Crystal  Symmetry  Theory  Largest local spin moment inside an integration sphere [μ_B]
TiCr6Si4  P-6m2  ML-DFT (r2SCAN)  2.16
Pt2In14VTi3La2  #99  ML-DFT (r2SCAN)  2.31
Ir4Cu5Fe2Al8Y5  #166  ML-DFT (r2SCAN)  2.43
Mn2InUO6  R3  ML-r2SCAN+U  4.19
V9Zr3Te16S8  #139  ML-r2SCAN+rVV10  1.57
MnGaP  Pnma  ML-DFT (r2SCAN)  2.75
RuMoVNb  #59  ML-DFT (r2SCAN)  0.55
Pd2VTi3  #123  ML-DFT (r2SCAN)  1.48